In place of calculations or measurements, all entries below give a machine-learned model's estimate of what the named method would yield. Some random noise has been added.

The surrogate r²SCAN+rVV10 value of the film-substrate work of separation (including relaxation, with the impurity remaining on the surface where it is more stable) for a layer of Pb(111) on a substrate of Ta-terminated Ta2AlC(0001) (211 MAX structure) with S at 0.86 monolayer coverage sandwiched between them (remark: this method has passed no lab check, and failed one on pairs that react) is 0.6 J m⁻².
Using surrogate r2SCAN, we find that the segregation energy (minimum dopant energy over interface sites minus its energy within the semiconductor) for interstitial Zr at the interface between PdCoO2 and Si(111) (remark: an idealized interface) is -3.40 eV.
Next is the defect in diamond cubic Si (Fd-3m) made by adding a single Cr interstitial to the vacancy-centred S3V cluster, where surrogate HSE06 puts the interstitial detachment energy (cost of moving the added interstitial far from the cluster, all species neutral) at about 1.5 eV.
When Ru(0001) bonded to B-terminated VB2(0001) (aluminium diboride structure) with S at 0.56 monolayer coverage in between (remark: not checked against measurements) is treated with surrogate r2SCAN, the relaxed work of adhesion is 0.1 J m⁻².
System: the As_Ga-Al_Zn complex in indium gallium zinc oxide (InGaZnO₄) (P2/m, no. 10, ordered alloy); functional: surrogate HSE06; binding energy for neutral pair from neutral constituents (positive if bound): 0.89 eV.
Applied to Al on the Ge sublattice at the interface of Er5Si3 on Ge(111) (remark: an idealized interface), surrogate r2SCAN gives the interfacial segregation energy (energy at the preferred interface site, taking the semiconductor interior as zero) as about -0.8 eV.
In surrogate HSE06, the binding energy Eb for neutral defects (positive = bound) associated with a boron–niobium defect pair (B_Ge–Nb_i) in diamond-cubic Ge (Fd-3m) is 1.6 eV.
Surrogate r²SCAN+rVV10 predicts the film-substrate work of separation (including relaxation, with the impurity remaining on the surface where it is more stable) for Al(111) on TaB(101) (CrB structure) with an amount of H equivalent to 2/3 ML where the two meet (remark: this method has passed no lab check, and failed one on pairs that react) to be 1.8 J m⁻².
The surrogate HSE06 result for the binding energy (neutral defects, positive = bound) of a sodium interstitial defect neighboring an aluminum interstitial defect in Si-I is about 0.5 eV.
Question: For Nb_i-Co_i in elemental silicon-I, what is the pairing energy for neutral defects (positive if bound) in surrogate HSE06? Answer: about 1.59 eV.
For the (C_Ce + Fe_i) complex in ceria (CeO2), the surrogate HSE06 binding energy for neutral pair from neutral constituents (positive means attraction) is about 4.5 eV.
For reference, the surrogate HSE06 pair binding energy (isolated defects minus complex) for neutral pair from neutral constituents for Co on Hf's site next to S on O's site in HfZrO4 (Pc, an ordered alloy) is about 2.00 eV.
Checked the surrogate HSE06 binding energy (positive if they attract) (between neutral defects) for the Ru-Ta pair (Ru<sub>Ge</sub>–Ta<sub>i</sub>) in Ge (germanium) and got 1.95 eV.
